{"compound": "single-layer WSSe (S side down) on a HfSiS electrode", "method": "ML-r2SCAN+rVV10 with HSE06 band edges", "remark": "this method failed a lab check", "electron barrier [eV]": 0.79}
{"compound": "TaGa2Ge2", "space_group": "P42/m", "method": "ML-r²SCAN", "estimated band gap [eV]": 0.00}